Task: estimate the ML-r²SCAN result for the hexagonal Zr3SiC2 (10-13) surface (P63/mmc).
Answer: work function φ 3.4 eV